Machine-learning estimates, not calculations

Crystal & Theory & Remark & Reversible work per unit area to separate the interface into two free surfaces [J m-2] \\
\hline
CuPd(110) on NaTaO3(120) (orthorhombic perovskite structure) & ML-estimated r2SCAN+rVV10 & this method failed a lab check: a work of adhesion's change between two substrates & 0.8 \\